Surrogate-model predictions

perovskite Ti3AlN(110)/orthorhombic Ta5B6(010) stack by estimated r2SCAN+rVV10 => separation work 5.22 J m-2